Surrogate-model predictions

Crystal  Case  Method  Remark  (+2/+1) level measured from the valence band maximum [eV]
monoclinic HfO2  complex of Nb substituting for Hf and a single Ti atom replacing Hf at nearest-neighbour separation  ML-estimated HSE06  shallow levels aren't counted  0.13